Estimated by a model fitted to DFT

According to ML-r²SCAN+rVV10, P4/nmm TaMoN(001) on P42/mnm IrO2(100) has an interfacial work of separation of 3.14 J/m^2.
At the ML-r²SCAN+rVV10 level, hexagonal YSi2(11-20)/W(110) [Im-3m] shows an interfacial work of separation of 3.44 J/m^2.
At the ML-r²SCAN+rVV10 level, Pm-3m NbIr3(110) on P6222 NbSi2(10-10) shows an interfacial work of separation of 6.43 J/m^2.
At the ML-r²SCAN+rVV10 level, I4/mmm Pa(110) on Pnma SrHfO3(001) (remark: this method failed a lab check: work of separation) shows an interfacial work of separation of 2.19 J/m^2.
At the ML-r²SCAN+rVV10 level, tetragonal IrO2(110)/rhombohedral Mo3Te4(10-11) shows an interfacial work of separation of 1.12 J/m^2.
According to ML-r²SCAN+rVV10, orthorhombic Cu3Sn(001)/monoclinic NdSe2(100) (remark: this method failed a lab check: work of separation) has an interfacial work of separation of 0.75 J/m^2.
According to ML-r²SCAN+rVV10, cubic Pt(100)/monoclinic TiO(001) has an interfacial work of separation of 4.35 J/m^2.
According to ML-r²SCAN+rVV10, cubic Co(110)/rhombohedral Mo3Te4(10-11) has an interfacial work of separation of 1.64 J/m^2.
According to ML-r²SCAN+rVV10, cubic TiRu(100)/tetragonal ZnAl2Se4(100) (remark: this method failed a lab check: work of separation) has an interfacial work of separation of 1.75 J/m^2.
According to ML-r²SCAN+rVV10, cubic Au(111)/cubic YPd3(100) has an interfacial work of separation of 3.01 J/m^2.
At the ML-r²SCAN+rVV10 level, cubic Al(110)/hexagonal Nb2GaC(0001) shows an interfacial work of separation of 3.85 J/m^2.
According to ML-r²SCAN+rVV10, the Sc-terminated ScB2(11−21)–Li(110) interface (remark: this method has passed no lab check, and failed one on pairs that react) has an interfacial work of separation of 1.51 J/m^2.